# Neural-network predictions for possibly hypothetical materials (not simulated directly)

compound	method	remark	unrelaxed work of separation [J/m²]
a-HfO<sub>2</sub> with a PdSc overlayer, interfacial oxygen 4.5 nm⁻²	ML-r²SCAN	a learned potential made the glass	3.97
a-ZrO<sub>2</sub> with a Sb<sub>3</sub>Al overlayer, interfacial oxygen 2 nm⁻²	ML-r²SCAN	a learned potential made the glass	2.31
a-SiO<sub>2</sub> with a PtY overlayer	ML-r²SCAN	a learned potential made the glass	1.79
a-ZrO<sub>2</sub> with a Pd<sub>3</sub>Nb overlayer	ML-r²SCAN	a learned potential made the glass	1.73
OsLa on amorphous SiO2	ML-r²SCAN	a learned potential made the glass	1.97
a-HfSiO<sub>4</sub> with an AuTa overlayer, interfacial oxygen 4.5 nm⁻²	ML-r²SCAN	a learned potential made the glass	1.71
a-HfSiO<sub>4</sub> with a crystalline AlN overlayer	ML-r²SCAN	a learned potential made the glass	1.95
a-HfO<sub>2</sub> with a Zr<sub>3</sub>Zn overlayer	ML-r²SCAN	a learned potential made the glass	3.28